Compound	Space group	Method	RI at 589 nm
CsHg3Br7	C2/m	ML-r²SCAN+rVV10 shifted to the HSE06 gap	2.2
PbMgI2	R3m	ML-r²SCAN shifted to the HSE06 gap+SOC	3.0
sodium hexafluoroantimonate	Ia-3	ML-r²SCAN shifted to the HSE06 gap	1.4
LiTl2ScF6	Fm-3m	ML-r²SCAN shifted to the HSE06 gap	1.8
LaAgZnAs2	P3m1	ML-r²SCAN shifted to the HSE06 gap	4.8
Sr2ZnGe2O7	P-421m	ML-r²SCAN shifted to the HSE06 gap	1.7
NaBeH3	C2/c	ML-r²SCAN shifted to the HSE06 gap	1.7
C14H6PtS7	C2221	ML-r²SCAN+rVV10 shifted to the HSE06 gap	2.4
cesium ferrate	I4/mmm	ML-r²SCAN shifted to the HSE06 gap	2.0
Rb2Be3SiAs4	C222	ML-r²SCAN+rVV10 shifted to the HSE06 gap	3.1
AlPS4	P-1	ML-r²SCAN+rVV10 shifted to the HSE06 gap	2.3
KNa2FCl2	Cmcm	ML-r²SCAN+rVV10 shifted to the HSE06 gap	1.5
MgPdF6	R-3	ML-r²SCAN shifted to the HSE06 gap	1.7
B4P6N12S	I-43m	ML-r²SCAN shifted to the HSE06 gap	2.0
FrKCl3	Fm-3m	ML-r²SCAN+rVV10 shifted to the HSE06 gap	1.8
La2ZrSnO7	P-1	an ML model of an independent-particle absorption spectrum (r²SCAN, shifted to HSE06's gap)	2.0
KMnScSe3	Cmcm	ML-r²SCAN+rVV10 shifted to the HSE06 gap	2.7
MnCrSnRuCl12	P-31c	ML-r²SCAN+U+rVV10 shifted to the HSE06 gap	2.2
Cs5RbBr6	C2/c	ML-r²SCAN+rVV10 shifted to the HSE06 gap	1.6
K2PF5	Pmm2	ML-r²SCAN+rVV10 shifted to the HSE06 gap	1.5
La2MnPtF11	I212121	ML-r²SCAN shifted to the HSE06 gap	1.6
TlGa2F7	Cmmm	ML-r²SCAN shifted to the HSE06 gap	1.6
CsNa4Ca2Lu9O18	C2/m	ML-r²SCAN shifted to the HSE06 gap	1.9
Si9H20O4S2	P-1	ML-r²SCAN+rVV10 shifted to the HSE06 gap	1.7
InLuTe3	Cc	ML-r²SCAN+rVV10 shifted to the HSE06 gap	3.6
AgCoF5	C2/c	ML-r²SCAN+U shifted to the HSE06 gap	2.0
Fr2HSbCl6	Fm-3m	ML-r²SCAN+rVV10 shifted to the HSE06 gap	2.0
K7Te2At3	I4/mmm	ML-r²SCAN shifted to the HSE06 gap	2.0
RbH3As4O12	P1	ML-r²SCAN shifted to the HSE06 gap	1.7
B10H7N5O2	Aem2	ML-r²SCAN+rVV10 shifted to the HSE06 gap	1.8
BaGaNbO4	Imma	ML-r²SCAN+U shifted to the HSE06 gap	2.4
BaSrSn	Pnma	ML-r²SCAN shifted to the HSE06 gap	3.5